Calculated results with some random noise added

Q: What does approximate HSE06 give for Si on the Hf site beside a F_O substitution in m-HfO2?
A: The binding energy with pair and constituents neutral is 1.38 eV.

Task: estimate the approximate HSE06 result for As on Si's site next to interstitial O in α-quartz SiO2 (remark: the host may rearrange around As_Si–O_i(-3); As_Si–O_i(-3) may not be converged).
Answer: transition level below conduction band (-1/-3) 0.68 eV

Q: What does approximate HSE06 give for a complex of Ge substituting for Ga and substitutional F on the O site at nearest-neighbour separation in beta-Ga2O3 (space group C2/m)?
A: The binding energy of the complex formed via F_O(+1) + Ge_Ga(+1) → F_O–Ge_Ga(+2) is -1.52 eV.

Q: What does approximate HSE06 give for the Hf_Y-V_O complex in bixbyite Y2O3?
A: The binding energy (positive if they attract) (Hf_Y(+1) + v_O(0) → Hf_Y–v_O(+1)) is 0.21 eV.

Task: estimate the approximate HSE06 result for a N_Se substitution next to a Ta_W substitution in bulk 2H-WSe2.
Answer: complex binding energy for total charge -1 0.2 eV

Q: What does approximate HSE06 give for the Ti_Si-V_C pair in 4H-SiC?
A: The E(0/-1) − E_VBM is 1.5 eV.

Q: What does approximate HSE06 give for an empty Ga lattice site as a nearest neighbour of substitutional Li on the Zn site in InGaZnO4 (space group P2/m) (an ordered alloy) (remark: Li_Zn–v_Ga(0) can rearrange into a lower defect; Li_Zn–v_Ga can rearrange into a lower defect; the host may rearrange around v_Ga(0); v_Ga can rearrange into a lower defect)?
A: The binding energy with the Fermi level at mid-gap is 0.34 eV.

Q: What does approximate r2SCAN give for the +1 state of Cl substituting S and migrating via a S vacancy in ZnS (space group F-43m) (zinc-blende)?
A: The activation energy for migration (in all three dimensions) is 2.86 eV.

Task: estimate the approximate HSE06 result for the first-neighbour pair formed by F on the O sublattice and substitutional Hf on the Zr site in m-ZrO2.
Answer: binding energy (positive if they attract) (F_O(+1) + Hf_Zr(0) → F_O–Hf_Zr(+1)) -0.04 eV

Q: What does approximate HSE06 give for a single Si atom replacing B immediately neighbouring a single H interstitial in cubic BN?
A: The (+2/0) level measured from the valence band maximum is 2.76 eV.

Q: What does approximate HSE06 give for N at a site normally held by O as a nearest neighbour of Mg at a site normally held by Al in rhombohedral perovskite LaAlO3?
A: The +4/+3 ionization level above the VBM is 0 eV.

Task: estimate the approximate r2SCAN result for interstitial Co diffusion in InGaAs2 (space group P-4m2) (ordered zinc-blende, charge +1, unpaired electrons: 2) (remark: The search reached its limit of time before it had tried every likely hop, so a lower path is likelier than usual).
Answer: activation energy for migration (within the (0 0 1) plane) 0.25 eV

Task: estimate the approximate HSE06 result for a V_O vacancy beside a F atom occupying an O site in alpha-Al2O3 (space group R-3c).
Answer: energy lowering upon pairing, F_O(+1) + v_O(+1) → F_O–v_O(+2) -0.37 eV

Task: estimate the approximate HSE06 result for Zr on Al's site next to a vacancy of N in wurtzite AlN (space group P63mc).
Answer: binding energy (attraction positive) for Zr_Al(0) + v_N(-1) → Zr_Al–v_N(-1) 3.17 eV

Q: What does approximate HSE06 give for a complex of a single O atom replacing C and the Ge_C substitutional defect at nearest-neighbour separation in diamond?
A: The -1/-2 level, VBM-referenced is 4.31 eV.

Task: estimate the approximate HSE06 result for the Mg-on-In substitution paired with Mg occupying one In site at nearest-neighbour distance in bixbyite In2O3 (space group Ia-3) (remark: the host may rearrange around Mg_In–Mg_In(+1); the host may rearrange around Mg_In(+1)).
Answer: pair binding energy (Mg_In(0) + Mg_In(+1) → Mg_In–Mg_In(+1)) 1.58 eV